Output of a DFT surrogate

Q: What does ML-DFT (r2SCAN) give for the (110) surface plane of La₄Er₆O₁₅ (No. 15) (from the bulk band edges) (remark: 4f levels left out)?
A: The ionization energy is 5.08 eV.

Q: What does ML-hybrid DFT (HSE06) give for amorphous Si78Y16Ti6 oxide (remark: a learned potential made the glass)?
A: The estimated gap with tail states is 5.04 eV.

Task: estimate the ML-r2SCAN+rVV10 result for ordered ZnGeAs₁.₅P₀.₅ (No. 5).
Answer: formation energy -0.22 eV per atom

Task: estimate the ML-DFT (r2SCAN) result for Ta₆Al₃Cu₅Pd₆ (No. 123).
Answer: shear modulus 67 GPa

Task: estimate the ML-r2SCAN+rVV10 result for ZrMo₂(111) deposited on ZnSiO₃(100) (remark: this method failed a lab check).
Answer: work of separation 3.22 J/m²

Task: estimate the ML-r2SCAN+rVV10 result for Na2TiO2Se (Cmcm).
Answer: estimated band gap 2.40 eV

Task: estimate the ML-r2SCAN+rVV10 result for Na₅AuAs₂ (No. 194).
Answer: formation energy -0.54 eV per atom

Task: estimate the ML-DFT (r2SCAN) result for CeCaTa₂O₈ (No. 119).
Answer: hole mass 2.17 m_e

Q: What does ML-r2SCAN+U give for LiCuO₂ (No. 87)?
A: The shear modulus is 37.9 GPa.

Q: What does ML-DFT (r2SCAN) give for LaY2Mg9Nb (Ibam)?
A: The plasma frequency is 2.50 eV.

Task: estimate the ML-DFT (r2SCAN) result for the (110) surface plane of YZnNpO₆ (No. 2).
Answer: surface energy 0.70 J/m²

Q: What does ML-DFT (r2SCAN) give for the (100) surface plane of AcAlO₃ (No. 62) (from the bulk band edges)?
A: The ionization energy is 6.47 eV.

Q: What does ML-r2SCAN+rVV10 with HSE06 band edges give for Fe(100) deposited on SiC(100) (F4̄3m) (remark: this method failed a lab check)?
A: The electron barrier is 0.53 eV.

Task: estimate the ML-hybrid DFT (HSE06) result for RbLuGe₂O₆ (No. 15).
Answer: estimated band gap 5.23 eV

Task: estimate the ML-DFT (r2SCAN) result for the interface between largely disordered AgOs and Al₂O₃, with 2 interfacial O atoms per nm² (remark: a learned potential made the glass).
Answer: unrelaxed work of separation 1.68 J/m²

Q: What does ML-r2SCAN+rVV10 give for Y₃Sc₂AlTe₉ (No. 2) (for T = 300 K)?
A: The isotopically pure lattice thermal conductivity is 1.47 W/(m K).